Machine-learning estimates, not calculations

wurtzite GaN, Sc substituting for Ga paired with Fe at an interstitial site at nearest-neighbour distance / surrogate HSE06 (remark: shallow levels aren't counted) / ε(+2/+1) above the valence band maximum: 0.89 eV
bixbyite Y2O3, first-neighbour pair formed by the Cu_i defect and the K_Y substitutional defect / estimated HSE06 (remark: shallow levels aren't counted) / ε(+1/0) − E_V: 1.12 eV
monoclinic HfO2, B on Hf's site next to W on Hf's site / ML-predicted HSE06 (remark: shallow levels aren't counted) / -2/-3 thermodynamic level (from VBM): 5.25 eV
Hf0.5Zr0.5O2 in hafnia's polar orthorhombic form, with Hf and Zr in alternate (001) planes, substitutional Ga on the Hf site with Be substituting for Zr as its nearest neighbour / estimated HSE06 (remark: shallow levels aren't counted) / location of ε(-1/-3) above the valence band edge: 1.71 eV
4H-SiC, complex of Sc occupying one Si site and a single O interstitial at nearest-neighbour separation / surrogate HSE06 (remark: shallow levels aren't counted) / +1/0 level relative to the VBM: 0.54 eV
orthorhombic Si2N2O, boron atom occupying a silicon site paired with gallium substituting for silicon / ML-estimated HSE06 (remark: shallow levels aren't counted) / thermodynamic charge transition level (0/-1) from the valence band: 1.18 eV
rutile GeO<sub>2</sub> (No. 136), vanadium interstitial adjacent to Hf substituting for Ge / surrogate HSE (remark: shallow levels aren't counted) / (+/2+) CTL above the VBM: 2.76 eV
rhombohedral LaAlO3 (R-3c), interstitial Na directly beside the N_O substitutional defect / ML-HSE06 (remark: shallow levels aren't counted) / E(+5/+4) − E_VBM: 0.45 eV
wurtzite ZnO, complex of a C_O substitution and a Si atom occupying a Zn site / surrogate HSE06 (remark: shallow levels aren't counted) / transition level above valence band (+1/0): 2.51 eV
θ-Al2O3, one Li atom in place of a host Al atom directly beside Si occupying one O site / estimated HSE06 (remark: shallow levels aren't counted) / energy of the 0/-2 transition above the valence band top: 4.1 eV
zinc-blende BN, complex of a Na atom occupying a B site and interstitial C / ML-HSE06 (remark: shallow levels aren't counted) / (-2/-4) level measured from the valence band maximum: 5.78 eV
zinc-blende InP, Cu at an In site next to a F atom at an interstitial site / ML-estimated HSE06 (remark: shallow levels aren't counted) / ε(-1/-2) − E_V: 1.02 eV